Estimated by a model fitted to DFT

A complex of one Ba atom in place of a host Zr atom and Sb occupying one Zr site at nearest-neighbour separation in monoclinic ZrO2 (P21/c) was studied in ML-estimated HSE06, where its binding energy (positive if they attract) (Fermi level at the conduction band's bottom) equals -0.08 eV.

Within surrogate HSE06, Br(i) in charge state -1 in GaSb (zinc-blende) is found to have an activation energy for migration of 1.03 eV.